Estimates, from a fitted model

ML-estimated formation energy [eV/atom]:
TiAg3As3F22: -2.21
Ni3Pb: -0.01
ReO4: -1.37
H3Ru5: 0.05
HfFe [P4/nmm, No. 129]: -0.28
Na3PO4: -2.51
Ca2Zr5: 0.00
K2CuBr4: -1.39
Gd0.95Bi0.05CoO2.968: -2.55
Yb15V6Co2Pb9: -0.41
HoBrO: -3.29
MnCdO3: -1.68
ZnN: 0.10
HoBeSnSb3: -0.43
InCu: -0.07
HgAs [P63/mmc, No. 194]: 0.02